Q: What does ML-DFT (r2SCAN) give for amorphous Sb95Y5 oxynitride with 19% N (remark: a learned potential made the glass)?
A: The estimated gap with tail states is 2.17 eV.

Task: estimate the ML-DFT (r2SCAN) result for amorphous Sr42Al38Si10Ta10 oxide (remark: a learned potential made the glass).
Answer: estimated gap with tail states 4.07 eV

Q: What does ML-hybrid DFT (HSE06) give for amorphous Si70Al30 oxide (remark: a learned potential made the glass)?
A: The estimated gap with tail states is 5.95 eV.

Task: estimate the ML-hybrid DFT (HSE06) result for a-La0.74Si0.26O1.63 (remark: a learned potential made the glass).
Answer: estimated gap with tail states 5.23 eV

Task: estimate the ML-hybrid DFT (HSE06) result for a-SiMgOxNy (Si:Mg = 84:16, O:N = 68:32) (remark: a learned potential made the glass).
Answer: estimated gap with tail states 4.53 eV

Task: estimate the ML-r2SCAN+D3 result for amorphous Sb11Si24Se43S22 (remark: a learned potential made the glass).
Answer: estimated gap without tail states 2.20 eV

Q: What does ML-r2SCAN+D3 give for a-Ga12Ge3Se85 (remark: a learned potential made the glass)?
A: The estimated gap without tail states is 1.39 eV.

Q: What does ML-hybrid DFT (HSE06) give for amorphous As22Si25Te40Se13 (remark: a learned potential made the glass)?
A: The estimated gap without tail states is 1.79 eV.